Machine-learning estimates, not calculations

[ML-estimated HSE06] monoclinic HfO2, Na–C complex (Na(Hf)–C(i)): binding energy (positive if they attract) (Na_Hf(-3) + C_i(+4) → Na_Hf–C_i(+1)) = 4.16 eV